Every entry in this file is a machine-learned estimate of what the listed functional would return, not a calculated or measured result. Some random noise has been added.

What does ML-predicted HSE06 hybrid DFT give for the binding energy (positive if they attract) (between neutral defects) of Br on Si's site next to interstitial Sc in zinc-blende SiGe (F-43m, an ordered alloy)? about 2.2 eV.
Here the binding energy (positive if they attract) (between neutral defects) for interstitial F next to interstitial Hf in diamond-cubic Ge (Fd-3m) is given by ML-predicted HSE06 hybrid DFT as about 1.83 eV.
The ML-predicted HSE06 hybrid DFT value of the association energy for neutral pair from neutral constituents (> 0 is attractive) for a defect pair of a Li substitutional on Si and a Sb substitutional on Si in zinc-blende Si0.5Ge0.5 (an ordered alloy) is 1.15 eV.
The ML-predicted HSE06 hybrid DFT result for the complex binding energy (neutral defects, positive if bound) of C on Si's site next to interstitial Li in diamond cubic Si (Fd-3m) is -0.2 eV.
For the Co interstitial held at a cluster of three Be substituted next to a vacancy in diamond-cubic Ge, we find the ML-predicted HSE06 hybrid DFT capture energy (drop in energy on adding one neutral interstitial to the neutral cluster) to be about 1.53 eV.
